Rough figures, taken from calculations and perturbed at random

The Hᵢ–Hᵢ complex in tetragonal O₃SrTi was studied in approximate HSE (remark: sensitive to the host's soft mode; the perfect host can distort, which the reference lacks; at or just beyond a band edge in HSE06), where its trap level E_t − E_v (+2/0) equals 3.48 eV.

Ga on Ge's site next to N on Ge's site in diamond-cubic Ge (Fd-3m) was studied in approximate HSE, where its trap level E_t − E_v (0/-1) equals 0.06 eV.

Within approximate HSE, the B_Si–Cᵢ complex in diamond cubic Si (Fd3̄m) is found to have a trap level E_t − E_v (0/-1) of 1.31 eV.

Within approximate HSE, a vacancy of Ca next to a vacancy of F in CaF2 (Fm-3m) (remark: the host may rearrange around v_Ca–v_F(+2); a lower state of v_Ca–v_F(+2) may be missing; the host may rearrange around v_Ca–v_F(+1)) is found to have a trap level E_t − E_v (+2/+1) of -0.11 eV.